Estimated by a model fitted to DFT

With surrogate HSE06, we obtain for a nearest-neighbor Be_Hf–Ge_Hf pair in HfZrO4 (hafnium zirconium oxide) (space group Pc, No. 7) (an ordered alloy) a pairing energy (energy cost of separating the pair) for Be_Hf^{+1} + Ge_Hf^{0} -> (Be_Hf-Ge_Hf)^{+1} of 0.83 eV. Calculations on a nearest-neighbor Al_N–Y_Al pair in wurtzite AlN (space group P6_3mc, No. 186) with ML-estimated HSE06 yield a pairing energy (energy cost of separating the pair) for p-type limit, E_F = E_v of 0.95 eV. Calculations on migration of the Bi interstitial in zinc-blende GaAs (space group F-43m, No. 216) (3+ charge state) with ML-r2SCAN yield a migration barrier of 1.5 eV. Calculations on a nearest-neighbor C_F–O_F pair in fluorite CaF2 with ML-estimated HSE06 yield a pairing energy (energy cost of separating the pair) for neutral pair from neutral constituents of 2.78 eV. With surrogate HSE06, we obtain for Si-vacancy-assisted migration of Si-site Ti in 4H-SiC (space group P6_3mc, No. 186) (2- charge state) a migration barrier of 3.73 eV. Calculations on migration of the Mo interstitial in θ-Al2O3 (space group C2/m, No. 12) (3+ charge state) with ML-r2SCAN yield a migration barrier of 1.6 eV. With ML-estimated HSE06, we obtain for Cl on As's site next to Re on Al's site in zinc-blende AlAs (space group F-43m) a pairing energy (energy cost of separating the pair) for Cl_As^{0} + Re_Al^{-1} -> (Cl_As-Re_Al)^{-1} of 1.02 eV. With surrogate HSE06, we obtain for migration of the Ge interstitial in zinc-blende CdTe (space group F-43m, No. 216) (neutral charge state) a migration barrier of 0.58 eV. Calculations on Al on Ge's site next to Cd on Ge's site in rutile GeO2 (space group P42/mnm) with ML-predicted HSE06 yield a pairing energy (energy cost of separating the pair) for Al_Ge^{-1} + Cd_Ge^{0} -> (Al_Ge-Cd_Ge)^{-1} of 0.36 eV. With ML-estimated HSE06, we obtain for a nearest-neighbor Be_i–O_i pair in α-quartz SiO2 a pairing energy (energy cost of separating the pair) for E_F = E_v + E_g/2 of 3.67 eV. With ML-estimated HSE06, we obtain for Sc on Zr's site next to interstitial Cu in ZrSiO4 (space group I41/amd) (remark: shallow levels aren't counted) an E_c − ε(0/-2) of 0.64 eV. With ML-predicted HSE06, we obtain for a nearest-neighbor Fe_B–Mo_B pair in h-BN a pairing energy (energy cost of separating the pair) for Fe_B^{0} + Mo_B^{+2} -> (Fe_B-Mo_B)^{+2} of 0.93 eV. Calculations on a nearest-neighbor Fe_In–v_In pair in bixbyite In2O3 with ML-estimated HSE06 yield a pairing energy (energy cost of separating the pair) for neutral pair from neutral constituents of 0.33 eV. Calculations on a nearest-neighbor Ga_Zn–Co_i pair in zincite (ZnO) with estimated HSE06 yield a pairing energy (energy cost of separating the pair) for p-type limit, E_F = E_v of -1.4 eV. Calculations on a nearest-neighbor Mg_W–Ti_W pair in 2H-WS2 (space group P6_3/mmc, No. 194) with ML-predicted HSE06 yield a pairing energy (energy cost of separating the pair) for Mg_W^{-1} + Ti_W^{-1} -> (Mg_W-Ti_W)^{-2} of 0.21 eV. With ML-HSE06, we obtain for a nearest-neighbor K_B–Na_B pair in cubic BAs (remark: shallow levels aren't counted) an ε(+1/0) − E_v of 0.1 eV. Calculations on Be on Ga's site next to interstitial N in wurtzite GaN (space group P63mc) with ML-estimated HSE06 yield a pairing energy (energy cost of separating the pair) for Be_Ga^{0} + N_i^{+1} -> (Be_Ga-N_i)^{+1} of 2.21 eV. With ML-r2SCAN, we obtain for migration of the Ru interstitial in garnet Y3Al5O12 (space group Ia-3d, No. 230) (2+ charge state) a migration barrier of 1.47 eV. Calculations on Mg on Mo's site next to Na on Mo's site in 2H-MoS2 (space group P63/mmc) with surrogate HSE06 yield a pairing energy (energy cost of separating the pair) for Mg_Mo^{-1} + Na_Mo^{-1} -> (Mg_Mo-Na_Mo)^{-2} of 1.17 eV. With surrogate HSE06, we obtain for B on Mg's site next to interstitial Be in MgO (space group Fm-3m) a pairing energy (energy cost of separating the pair) for B_Mg^{-1} + Be_i^{0} -> (B_Mg-Be_i)^{-1} of 3.53 eV. Calculations on a nearest-neighbor Pd_Si–Cl_i pair in diamond cubic Si (space group Fd-3m, No. 227) with surrogate HSE06 yield a pairing energy (energy cost of separating the pair) for Pd_Si^{0} + Cl_i^{+1} -> (Pd_Si-Cl_i)^{+1} of 0.98 eV. With estimated HSE06, we obtain for a nearest-neighbor Ga_Zr–v_Zr pair in m-ZrO2 a pairing energy (energy cost of separating the pair) for Ga_Zr^{-1} + v_Zr^{-4} -> (Ga_Zr-v_Zr)^{-5} of -0.16 eV. With ML-estimated r2SCAN, we obtain for Y-vacancy-assisted migration of Y-site Ca in rhombohedral YOF (space group R-3m, No. 166) (4- charge state) a migration barrier of 2.86 eV. With estimated HSE06, we obtain for a nearest-neighbor Lu_Hf–Ta_Hf pair in ferroelectric orthorhombic HfO2 (remark: shallow levels aren't counted) an ε(-2/-3) − E_v of 5.38 eV. Calculations on a nearest-neighbor F_O–Mg_La pair in hexagonal La2O3 (space group P-3m1, No. 164) with ML-predicted HSE06 yield a pairing energy (energy cost of separating the pair) for n-type limit, E_F = E_c of 0.26 eV. Calculations on Cl on O's site next to P on Ga's site in β-Ga2O3 (space group C2/m) with ML-estimated HSE06 (remark: shallow levels aren't counted) yield an E_c − ε(+3/+1) of 1.24 eV. Calculations on a nearest-neighbor Na_Sn–Nb_Sn pair in rutile SnO2 with ML-HSE06 (remark: shallow levels aren't counted) yield an ε(+2/+1) − E_v of 0.04 eV. With ML-predicted r2SCAN, we obtain for P-vacancy-assisted migration of P-site S in zinc-blende InP (space group F-43m, No. 216) (2- charge state) a migration barrier of 2.35 eV. With ML-estimated HSE06, we obtain for a nearest-neighbor Be_Si–Li_Si pair in β-Si3N4 (space group P6_3/m, No. 176) (remark: shallow levels aren't counted) an ε(-4/-5) − E_v of 3.7 eV. With ML-predicted HSE06, we obtain for a nearest-neighbor Sc_Al–Cl_i pair in rhombohedral perovskite LaAlO3 (remark: shallow levels aren't counted) an ε(+2/+1) − E_v of 0.39 eV. Calculations on Co-vacancy-assisted migration of Co-site C in fluorite-type CoSi2 (space group Fm-3m, No. 225) with surrogate r2SCAN yield a migration barrier of 2.76 eV. Calculations on a nearest-neighbor P_Ge–Na_i pair in zinc-blende SiGe (an ordered alloy) with surrogate HSE06 (remark: shallow levels aren't counted) yield an E_c − ε(+2/0) of 0.33 eV.